monoclinic ZrP2O6 [Cm, No. 8]; ML-r2SCAN+U and HSE06; maximum longitudinal piezoelectric coefficient d33*: 4.1 pC/N
COF [P21]; ML-r2SCAN+rVV10 and r2SCAN; maximum longitudinal piezoelectric coefficient d33*: 5.3 pC/N
orthorhombic L-cysteine (C3H7NO2S); ML-DFT-r2SCAN; maximum longitudinal piezoelectric coefficient d33*: 1.7 pC/N
tetragonal AuNi3P2Se2 [P-4m2, No. 115]; ML-DFT-r2SCAN; maximum longitudinal piezoelectric coefficient d33*: 4.5 pC/N
LiBr [F-43m]; ML-DFT-r2SCAN; maximum longitudinal piezoelectric coefficient d33*: 11.9 pC/N
monoclinic calcium vanadium manganese oxide (CaVMn2O7) [C2, No. 5]; ML-r2SCAN+U and HSE06; maximum longitudinal piezoelectric coefficient d33*: 10.5 pC/N
orthorhombic BrO2Cl [P212121, No. 19]; ML-r2SCAN+rVV10 and r2SCAN; maximum longitudinal piezoelectric coefficient d33*: 7.2 pC/N
orthorhombic KH2VO4 [Fdd2, No. 43]; ML-DFT-r2SCAN; maximum longitudinal piezoelectric coefficient d33*: 7.7 pC/N
cubic In4P6C12Se [I-43m, No. 217]; ML-DFT-r2SCAN; maximum longitudinal piezoelectric coefficient d33*: 1.9 pC/N
monoclinic SiAsPS6 [Cc, No. 9]; ML-r2SCAN+rVV10 and r2SCAN; maximum longitudinal piezoelectric coefficient d33*: 6.4 pC/N
hexagonal nickel molybdenum oxide (Ni2Mo3O8) [P63mc, No. 186]; ML-r2SCAN+U and HSE06; maximum longitudinal piezoelectric coefficient d33*: 3.8 pC/N
MgTiIrAl [F-43m]; ML-DFT-r2SCAN; maximum longitudinal piezoelectric coefficient d33*: 1.3 pC/N